Throughout this document, values are a machine-learned model's estimates of what the named functional would produce, not calculations or measurements. Some random noise has been added.

As for a Se-for-Si substitution adjacent to a Hf-for-Si substitution in zincblende GeSi (ordered alloy structure), the binding energy for neutral defects (positive = bound) with surrogate HSE06 comes out at about 0.5 eV.
The binding energy of the complex (neutral pair from neutral constituents, positive means attraction) obtained with surrogate HSE06 for B substituting for Ge next to B substituting for Si in zinc-blende SiGe (ordered mixed crystal) is about -0.57 eV.
The surrogate HSE06 data give the binding energy of the complex (energy cost of separating the pair) for neutral defects for C on Sn's site next to interstitial vanadium in alpha-SnO (P4/nmm) as 1.49 eV.
System: the (As_{O}–Cu_{i}) defect complex in HfZrO4 (Pc, monoclinic, compositionally ordered alloy); functional: surrogate HSE06; pairing energy for neutral defects (energy cost of separating the pair): 3.32 eV.
The binding energy of the complex (neutral defects, energy released on pairing) that surrogate HSE06 assigns to C on La's site next to interstitial Cl in hexagonal La2O3 (P-3m1) is 3.3 eV.
According to surrogate HSE06, the pair binding energy (neutral defects, energy released on pairing) for Cl on Ge's site next to interstitial H in diamond-cubic Ge (Fd-3m) equals 1.97 eV.
Surrogate HSE06 puts the pair binding energy (neutral pair from neutral constituents, energy released on pairing) for the hydrogen interstitial complexed with the silver interstitial (Hᵢ–Agᵢ) in aluminium arsenide (AlAs) at 1.18 eV.
For the association energy for neutral pair from neutral constituents (isolated defects minus complex) for the complex formed by oxygen at an interstitial site and a substitutional tellurium impurity at the phosphorus site in zinc-blende gallium(III) phosphide (F$\bar{4}$3m), the surrogate HSE06 value is 1.2 eV.
The surrogate HSE06 value of the association energy (neutral pair from neutral constituents, positive means attraction) for the (Cd_{Ge} + Re_{Ge}) complex in zinc-blende Si0.5Ge0.5 (chemically ordered alloy) is 0.5 eV.
Question: For the complex formed when an interstitial cobalt atom joins a dopant-vacancy complex of composition Sn2V in α-Ge, what is the capture energy (drop in energy on adding one neutral interstitial to the neutral cluster) in surrogate HSE06? Answer: 2.82 eV.
The surrogate r²SCAN value of the dopant segregation energy (best interface site relative to the semiconductor interior, negative if the interface is preferred) for one nickel atom in an interstitial position at an interface site in the WGe2 (MoSi2 type)/Si (100) stack (remark: an idealized interface) is -1.6 eV.
The short answer is that the surrogate r²SCAN dopant segregation energy for an interstitial cobalt atom at the plane of contact between Ga2O3 and Si (100) (remark: an idealized interface; a learned potential made the glass) is about -0.03 eV.
The value we adopt for the surrogate r²SCAN dopant segregation energy (best interface site relative to the semiconductor interior, negative if the interface is preferred) of the Ni_i defect sitting between the Mo film and the Si (111) surface (remark: an idealized interface) is about -1.60 eV.
The surrogate r²SCAN value of the segregation energy per atom (most stable interface position minus a position inside the semiconductor) for one boron atom in an interstitial position at the buried interface of Y2O3-covered Si (100) (remark: an idealized interface; a learned potential made the glass) is -1.6 eV.
As for the complex formed when the oxygen interstitial joins a cluster of one S substituted next to a vacancy in diamond cubic elemental silicon (Fd-3m, cubic), the incremental binding energy (separate cluster and interstitial minus the combined complex, all neutral) with surrogate HSE06 comes out at about 2.0 eV.
Checked the surrogate r²SCAN solute segregation energy (energy with the dopant at its preferred interface site less that with it in the semiconductor) for arsenic substituting for Si where Ni2B meets Si (111) (remark: an idealized interface) and got -0.80 eV.
In surrogate HSE06, the association energy (neutral pair from neutral constituents, energy released on pairing) associated with C on O's site next to H on O's site in rutile SnO2 (P42/mnm) is 0.3 eV.
Modelling the Ni interstitial next to substitutional Mo in Si-I with surrogate HSE06, one finds that the binding energy (positive if they attract) (between neutral defects) is 2.0 eV.
